# Surrogate-model predictions for real and hypothetical materials

Formula, Space group, Case, Functional, Remark, Result
Ge0.94Ti0.06O1.83N0.12 glass, -, -, ML-r²SCAN, a learned potential made the glass, ΔE_form -2.05 eV/atom
interface between HfCo and InGaAs2(001), -, -, ML-r²SCAN, -, interfacial energy per unit area (γ_int) 0.52 J/m²
tetragonal Rh5CaP3, #129, -, ML-r²SCAN, -, enthalpy of formation -0.96 eV/atom
triclinic C28H32MnCl10O8, #2, -, ML-r2SCAN+rVV10, -, me* 10.9 m_e
"HfO2–La2O3–Al2O3 glass (64.9 mol% HfO2, 22.3 mol% La2O3, 12.8 mol% Al2O3)", -, -, ML-r2SCAN with HSE06's shift, a learned potential made the glass; this method failed a lab check, estimated Tauc gap 5.59 eV
I-4 ZnAl2Te4(100) on P-3m1 CaMg2N2(0001), -, -, ML-r2SCAN+rVV10 with HSE06 band edges, -, valence band lineup (ZnAl2Te4 measured from CaMg2N2) -1.25 eV
cubic VLi3O4(110) slab, #218, -, ML-r²SCAN, -, E_vac − E_VBM 6.43 eV
orthorhombic GaMg3As, #63, -, ML-r²SCAN, -, electrical resistivity at 300 K 32.7 μΩ·cm
interface between NiB and ZnSe(001), -, -, ML-r2SCAN with HSE06 band edges, this method failed a lab check, Ec − EF at the interface 1.09 eV
Al0.44Si0.41B0.15O1.28N0.28 glass, -, -, ML-r2SCAN+rVV10, a learned potential made the glass, density 2.66 g/cm³
bilayer LiClO2, -, -, ML-r2SCAN+rVV10, this method failed a lab check, separation work 0.285 J/m²
Zr, P63/mmc, dilute Ca solute, ML-r²SCAN, -, solution energy referenced to the solute's elemental chemical potential 1.10 eV